{"formula": "SnCoCr4MnTe12", "sg": "Pm", "xc": "ML-r2SCAN+rVV10", "plasma frequency [eV]": 2.02}
{"formula": "non-crystalline Hf20.7Nb7.3Si6.6O51.1N14.4", "xc": "ML-DFT-r2SCAN", "remark": "a learned potential made the glass", "static dielectric constant": 18.8}
{"formula": "V2La3O10", "sg": "C2/m", "xc": "ML-r2SCAN+U", "shear modulus [GPa]": 34.6}
{"formula": "Pt6Mn2B", "sg": "Fm-3m", "case": "(311) facet", "xc": "ML-DFT-r2SCAN", "surface energy [J/m2]": 1.84}
{"formula": "non-crystalline Te21.3Mg9P7.1O48.8N13.8", "xc": "ML-r2SCAN+rVV10", "remark": "a learned potential made the glass", "density [g/cm³]": 4.71}
{"formula": "P42/mnm MoO2(001) on Pnma SnSe(100)", "xc": "ML-r2SCAN+rVV10 with HSE06 band edges", "remark": "this method failed a lab check", "electron barrier [eV]": 0.31}
{"formula": "Be6MgYH6", "sg": "P63/mmc", "case": "(0001) facet", "xc": "ML-DFT-r2SCAN", "surface energy [J/m2]": 1.03}
{"formula": "ZnSmSbO", "sg": "P4/nmm", "xc": "ML-DFT-r2SCAN", "mean lattice thermal conductivity with one isotope of each element at 300 K by the Boltzmann equation in r2SCAN [W/(m K)]": 3.3}